Machine-learning estimates, not calculations

With ML-predicted r2SCAN+rVV10, we obtain for the hexagonal Pt2Si3(0001)/hexagonal InGaO3(10-10) interface (remark: this method failed a lab check: work of separation) a work of separation W_sep of 1.65 J m⁻².
Calculations on the orthorhombic Ti3B4(001)/hexagonal Nb4AlC3(0001) interface with ML-predicted r2SCAN+rVV10 yield a work of separation W_sep of 3.47 J m⁻².